| compound | functional | remark | estimated Tauc optical gap [eV] |
|---|---|---|---|
| Zr–Se–S glass (10 at.% Zr, 61 at.% Se and 29 at.% S) | ML-r²SCAN with HSE06's shift | a learned potential made the glass; this method failed a lab check | 1.5 |
| Hf-Ta-O-N glass (cation ratio Hf:Ta = 54:46, N/(N+O) = 0.08) | ML-r²SCAN with HSE06's shift | a learned potential made the glass; this method failed a lab check | 4.2 |